Estimates, from a fitted model

Columns: ML-estimated refractive index; ML-estimated band gap E_g [electron-volts]
CuH4Br2O2: 1.82 2.64
GdP4HO12: 1.60 7.50
ZnHo2Rb2Br10: 1.77 4.69
CuI2: 2.86 1.48
CuH4Sr2Cl2O4: 1.71 2.95
CaLi3C2BrO6: 1.60 6.10
Mg0.21Zn0.79O: 1.87 3.70
TlNbGe3O9 (P-6c2, #188): 1.89 3.79
GdH4SbF4: 1.83 3.79
CsRe2CNO5: 2.19 1.94
CdLiBa2F7: 1.51 7.23
Sr3GaSe4Br: 2.23 2.92
KCoI4O12: 1.96 2.95
Nb0.65Ta0.35BO4: 2.25 4.38
NaRhSi2O6: 1.89 2.89
Sr2CO4: 1.66 6.16
N2Na12CuBr4O2: 1.77 2.25
EuNO3: 1.92 2.50
CaSn(MnO3)2 (R-3): 2.21 1.53
Na2Ba0.15Ca0.85S2O8: 1.53 7.49
H4Br2O3: 1.72 3.55
GaLaSrS4: 2.34 3.20
CuMgMo2O8: 2.04 2.33
Mn0.63Ni0.37ZrF6 (Fm-3m, #225): 1.43 4.67